Estimates from a network trained on simulations for materials that may not exist (not first-principles results).

With ML-GW (G0W0@r2SCAN), we obtain for SiSbPbS4 (C2/m) a predicted band gap of 2.45 eV.
With ML-HSE, we obtain for orthorhombic Na₃CeI₂Cl₁₃ (Cmce, No. 64) a predicted band gap of 1.69 eV.
Calculations on GaSi2C2N (P1) with ML-HSE yield a predicted band gap of 3.44 eV.
With ML-HSE, we obtain for titanium zinc germanide (TiZn$_3$Ge$_3$) (R-3) a predicted band gap of 0.00 eV.
Calculations on manganese chromium telluride (MnCr$_2$Te$_4$) (C2/m) with ML-HSE yield a predicted band gap of 0.00 eV.
With ML-HSE, we obtain for AlRuO3 (P3) a predicted band gap of 1.46 eV.
Calculations on SrGeP$_2$ (I-42d) with an ML model of an optimally tuned hybrid with spin-orbit coupling yield a predicted band gap of 1.60 eV.
Calculations on CdTi$_4$(SbO$_4$)$_6$ (P2$_1$/c) with ML-HSE yield a predicted band gap of 3.62 eV.